ML-DFT-r2SCAN predicts that amorphous Al80Ti11Te9 oxide (remark: a learned potential made the glass) has a static dielectric constant of 11.

ML-r²SCAN+rVV10 predicts that Si16H12Mn3N2O16 (P-1) has a bulk modulus of 33 GPa.

ML-DFT-r2SCAN gives BaPt4Si2 (No. 123) a formation energy of -0.8 eV per atom.

ML-DFT-r2SCAN predicts that a single Mn ↔ Ru site swap in GeMn4Ru (No. 65) (charge: 0) has an energy to exchange two nearby atoms of 0.1 eV.

ML-r²SCAN+U gives K2MgO2 (No. 14) (remark: without LO-TO splitting) a highest zone-center phonon frequency of 602 cm⁻¹.

ML-DFT-r2SCAN gives AsCo3GaSiTa3 (No. 20) (temperature: 300) a mean lattice thermal conductivity with one isotope of each element at 300 K by the Boltzmann equation in r2SCAN of 19 W/(m K).

ML-HSE06 with spin-orbit coupling where it matters, over all directions gives MgB2C2 (I4/mcm) a mean electron effective mass of 0.4 electron masses.

ML-r²SCAN with hybrid band edges predicts that amorphous P2Ti2O9 on Ga2AsSb (remark: a learned potential made the glass; this method failed a lab check) has an electron barrier of 1.5 eV.

ML-DFT-r2SCAN gives a (100)-oriented O6Se2Th surface (No. 33) a surface energy of 0.5 J/m².

ML-HSE06 + SOC gives the Si0.71875Ge0.21875Sn0.0625–Ge heterointerface, strained to Si (001) (remark: this method failed a lab check) an electron barrier from the first layer into the second of 0.3 eV.

ML-DFT-HSE06 predicts that a Br-for-Te substitution (Br_{Te}) in BeTe (No. 186) (remark: further charges may be stable) has a transition level above valence band (0/-1) of 2.6 eV.

ML-DFT-r2SCAN predicts that Cd2Si12SnAs8 (Pna21) has a static dielectric constant of 13.

ML-r²SCAN+rVV10 gives a (120)-oriented ordered HoHfBiSe2.5S2.5 surface (No. 58) (remark: 4f levels left out) an ionization potential of 5.7 eV.

ML-DFT-r2SCAN predicts that Ag6Al5OsY2Zn (No. 123) has a formation energy of -0.3 eV per atom.

ML-r²SCAN+rVV10 with HSE06 band edges predicts that monolayer arsenene on Ru(10-10) (remark: this method failed a lab check) has an electron barrier of 1.0 eV.

ML-r²SCAN and r²SCAN+rVV10 gives As2Se2S (R3m) an electronic permittivity of 25.